Estimated by a model fitted to DFT

compound  symmetry  case  functional  remark  result
HfO2  Pca21  Se on O's site next to interstitial F  ML-HSE06  shallow levels aren't counted  energy of the +3/+1 transition above the valence band top 1.31 eV
alpha-Al2O3  -  one K atom in an interstitial position immediately neighbouring substitutional As on the Al site  estimated HSE06  shallow levels aren't counted  thermodynamic charge transition level (+2/+1) from the valence band 3.35 eV